Estimates, from a fitted model

# ML-estimated c lattice parameter [angstroms]; ML-estimated highest phonon frequency [cm-1]; ML-estimated Debye temperature θ_D [kelvins]; ML-estimated thermal conductivity κ [W/(m K)]; ML-estimated compression modulus [gigapascals]
Tb5Pb3Br (P63/mcm) | 7.00, 168, 188, 4.33, 61
Yb2SnAu2 (P42/mnm) | 5.25, 167, 175, 19.5, 81
LuCo6Ga0.57Ge5.43 (P6/mmm) | 7.57, 350, 441, 15.9, 167
PrRhGe (P6/mmm) | 6.38, 236, 247, 8.1, 105
ZrNiGa (P-62m) | 3.634, 263, 387, 12.6, 149
Rb4TeO5 (I4/m) | 8.33, 608, 247, 1.09, 45.3
Zn3Pd (P63/mmc) | 5.81, 214, 306, 85, 114
Bi2Zn3 (P-3m1) | 8.55, 176, 155, 1.92, 45.6